Predictions of a model fitted to DFT for known or invented materials:

With ML-r²SCAN, we obtain for orthorhombic Cr11La [No. 38] an A^U of 0.23.

Calculations on tetragonal Au4Rh3 [No. 139] with ML-r²SCAN yield an A^U of 0.8.

Calculations on ZnMn4S8 [R-3m] with ML-r²SCAN yield an A^U of 0.9.

With ML-r2SCAN+rVV10, we obtain for IrLa5Se8 [I-4] an A^U of 0.5.

With ML-r²SCAN, we obtain for rhombohedral Hf3Ni2Si2TbZn9 [No. 166] an A^U of 0.07.

With ML-r2SCAN+rVV10, we obtain for triclinic C20H11N3 [No. 2] an A^U of 6.

Calculations on Zr4AgInGa2 [R-3m] with ML-r²SCAN yield an A^U of 6.

With ML-r2SCAN+rVV10, we obtain for C9H16Cl2NO8Nd [P-1] an A^U of 3.